Calculated results with some random noise added

[approximate HSE06] monoclinic HfO2 [P21/c], Mg on Hf's site next to interstitial Li (remark: at or just beyond a band edge in HSE06): -1/-2 transition level relative to the CBM (downward) = 0.18 eV
[approximate HSE06] ZrSiO4 [I41/amd], Al on Si's site next to Al on Si's site (remark: Al_Si–Al_Si(+2) can rearrange into a lower defect; the host may rearrange around Al_Si–Al_Si(+2); the host may rearrange around Al_Si–Al_Si(+1)): transition level for +2/+1 relative to the VBM = 0.38 eV
[approximate HSE06] cubic BN, carbon replacing a nitrogen atom beside carbon substituting for boron: fixed-charge binding energy for C_B(+1) + C_N(-1) → C_B–C_N(0) = 1.96 eV
[approximate HSE06] Si-I, first-neighbour pair formed by the Si monovacancy and substitutional Al on the Si site: E(+1/0) − E_VBM = 0.43 eV